NaSCN (Pbcm), (010) facet
functional: ML-r2SCAN
surface energy per unit area: 0.15 J/m²

Hf$_5$Si$_3$ (Pnma), (110) facet
functional: ML-r2SCAN
surface energy per unit area: 2.11 J/m²

SrHgAu$_2$ (I4/mmm), (116) facet
functional: ML-r²SCAN+rVV10
surface energy per unit area: 0.69 J/m²

Sc$_3$HfAl$_4$ (Pmma), (001) facet
functional: ML-r2SCAN
surface energy per unit area: 1.48 J/m²

Mo3Cd (Pm-3n), (211) surface
functional: ML-r2SCAN
surface energy per unit area: 2.36 J/m²

MgPtTeO$_6$ (R-3m), (11-23) facet
functional: ML-r2SCAN
surface energy per unit area: 1.33 J/m²

Sr$_2$Pb (Pnma), (121) facet
functional: ML-r2SCAN
surface energy per unit area: 0.58 J/m²

GaRhIn$_5$ (Cmcm), (130) facet
functional: ML-r2SCAN
surface energy per unit area: 0.58 J/m²